Approximate values from a learned model (not calculations):

| Formula | Space group | Theory | Remark | Result |
|---|---|---|---|---|
| O32Sn3VZr12 | I-42m | ML-DFT (r2SCAN) | - | B0 193 GPa |
| Sr3Ca2Sc6Ge2O20 | P1 | ML-DFT (r2SCAN) | - | average electron effective mass 3.9 m0 |
| monolayer PdS2 on a Co(0001) electrode | - | ML-r²SCAN+rVV10 with HSE06 band edges | this method failed a lab check | electron barrier height 0.76 eV |
| Te58Ge33Sb9 glass | - | an ML model of a learned potential | - | mass per unit volume 5.63 g/cm³ |
| As2Cu3La | C2/m | ML-DFT (r2SCAN) | - | plasma frequency 1.55 eV |
| HoK4La3S8 | R-3m | ML-hybrid DFT (HSE06) | 4f levels left out | predicted E_gap 3.42 eV |
| Al3Ge2RuSc3(10-10) | P-62m | ML-r²SCAN+rVV10 | - | specific surface energy 1.67 J/m^2 |
| β-Al0.75In0.25GaO3/β-Al0.75Ga1.25O3 on β-Al0.75Ga1.25O3(001) | - | an ML model of a dielectric-dependent hybrid + spin-orbit coupling | this method failed a lab check | electron barrier from β-Al0.75In0.25GaO3 into β-Al0.75Ga1.25O3 0.26 eV |
| amorphous Se16Ge4S80 | - | ML-r²SCAN with HSE06's shift | a learned potential made the glass; this method failed a lab check | predicted optical band gap Eg from the Tauc plot 2.26 eV |
| Lu2Nb4Si5Sr2 | Pmmn | ML-DFT (r2SCAN) | - | B0 86 GPa |
| AlInP2S8 | P222 | ML-hybrid DFT (HSE06) | - | clamped-ion dielectric permittivity ε(∞) 3.78 |
| AgBInLiSe4(100) | I-4 | ML-r²SCAN+rVV10 | - | specific surface energy 0.63 J/m^2 |
| Ca2IrN2Ni(110) | P42/mnm | ML-DFT (r2SCAN) | - | electron work function 3.42 eV |
| GaN(10-10) [P63mc] with a Ca(100) [Fm-3m] overlayer | - | ML-r²SCAN+rVV10 | this method failed a lab check | interfacial work of separation 2.14 J/m^2 |
| Cu2MgSiS4(010) [Pmn21] with a KPrS2(0001) [R-3m] overlayer | - | ML-r²SCAN+rVV10 | this method failed a lab check | interfacial work of separation 0.19 J/m^2 |
| Cr3Ni29Si6Zr6 | I-4 | ML-DFT (r2SCAN) | - | plasma frequency 1.48 eV |